Machine-learning estimates for materials that may not exist.

When monoclinic Ga2O3(100) on a RbDyS2(0001) substrate is calculated with ML-r2SCAN+rVV10 (remark: this method failed a lab check), the work of separation is 0.23 J/m².

When TmTl(111) on a LaMg3(111) substrate is calculated with ML-r2SCAN+rVV10 (remark: this method failed a lab check), the work of separation is 1.97 J/m².

We ran ML-r2SCAN+rVV10 on SrN2O6(111) on an In2Se3(10-10) substrate (remark: this method failed a lab check) and found that its work of separation is 0.25 J/m².

We ran ML-r2SCAN+rVV10 on Mg2SiO4(010) on a Pt(111) substrate (remark: this method failed a lab check) and found that its work of separation is 1.61 J/m².